## BaAgGe2Sn (Imm2)
ML-r²SCAN results
Pugh ratio (K/G): 2.44

## Ba3Cu2O6 (I4/mmm)
ML-r²SCAN results
elastic tensor component C12: 90 GPa